a-Si0.93B0.07O1.066N0.599 was studied in ML-r²SCAN+rVV10 (remark: a learned potential made the glass), where its density equals 2.51 g/cm³.

Within ML-r²SCAN+rVV10, a-(Al2O3)0.653(TiO2)0.347 (remark: a learned potential made the glass) is found to have a density of 3.37 g/cm³.

Within ML-r²SCAN+rVV10, a-(K2O)0.312(SiO2)0.551(P2O5)0.138 (remark: a learned potential made the glass) is found to have a density of 2.40 g/cm³.

a-Si0.93La0.07O0.15N1.21 was studied in ML-r²SCAN+rVV10 (remark: a learned potential made the glass), where its density equals 3.34 g/cm³.

Within ML-DFT-r2SCAN, Ti48Ni28Co24 amorphous alloy (remark: a learned potential made the glass) is found to have a density of 6.71 g/cm³.

a-(HfO2)0.913(SrO)0.062(B2O3)0.026 was studied in ML-r²SCAN+rVV10 (remark: a learned potential made the glass), where its density equals 8.90 g/cm³.

a-(B2O3)0.639(SiO2)0.361 was studied in ML-r²SCAN+rVV10 (remark: a learned potential made the glass), where its density equals 2.05 g/cm³.

Within ML-r²SCAN+rVV10, a-(In2O3)0.351(SiO2)0.541(WO3)0.108 (remark: a learned potential made the glass) is found to have a density of 5.07 g/cm³.

Within ML-r²SCAN+rVV10, a-(ZrO2)0.46(BaO)0.4(GeO2)0.09(SiO2)0.05 (remark: a learned potential made the glass) is found to have a density of 5.11 g/cm³.

Co48Fe24Zr17Ta11 amorphous alloy was studied in ML-DFT-r2SCAN (remark: a learned potential made the glass), where its density equals 9.30 g/cm³.

Within ML-r²SCAN+rVV10, a-Sb6Te25S69 (remark: a learned potential made the glass) is found to have a density of 3.50 g/cm³.

Within ML-r²SCAN+rVV10, amorphous As35Se4Te61 (remark: a learned potential made the glass) is found to have a density of 5.40 g/cm³.

Within ML-r²SCAN+rVV10, a-(Ta2O5)0.247(GeO2)0.377(ZrO2)0.325(Al2O3)0.052 (remark: a learned potential made the glass) is found to have a density of 5.83 g/cm³.

Within ML-r²SCAN+rVV10, a-Al0.76Y0.24O0.913N0.391 (remark: a learned potential made the glass) is found to have a density of 3.69 g/cm³.

Within ML-r²SCAN+rVV10, a-(La2O3)0.509(In2O3)0.277(ZrO2)0.214 (remark: a learned potential made the glass) is found to have a density of 6.28 g/cm³.

Within ML-r²SCAN+rVV10, a-Sb11Te49Se40 (remark: a learned potential made the glass) is found to have a density of 5.36 g/cm³.

Within ML-r²SCAN+rVV10, Bi₂O₃-B₂O₃-Al₂O₃ glass (molar ratio 51:40:9) (remark: a learned potential made the glass) is found to have a density of 6.51 g/cm³.

Within ML-r²SCAN+rVV10, amorphous Si85Al6Fe5Mg4 oxide (remark: a learned potential made the glass) is found to have a density of 2.35 g/cm³.

a-Hf0.67Al0.33O1.623N0.141 was studied in ML-r²SCAN+rVV10 (remark: a learned potential made the glass), where its density equals 7.96 g/cm³.

Within ML-r²SCAN+rVV10, a-Y0.64Hf0.36O0.487N0.795 (remark: a learned potential made the glass) is found to have a density of 6.76 g/cm³.

Within ML-r²SCAN+rVV10, amorphous Ge8In42Te50 (remark: a learned potential made the glass) is found to have a density of 5.85 g/cm³.

amorphous Nb89Si11 oxynitride with 50% N was studied in ML-r²SCAN+rVV10 (remark: a learned potential made the glass), where its density equals 4.83 g/cm³.

a-Ti9B71P20 was studied in ML-DFT-r2SCAN (remark: a learned potential made the glass), where its density equals 4.33 g/cm³.

Within ML-r²SCAN+rVV10, a-(TiO2)0.44(GeO2)0.32(HfO2)0.24 (remark: a learned potential made the glass) is found to have a density of 5.32 g/cm³.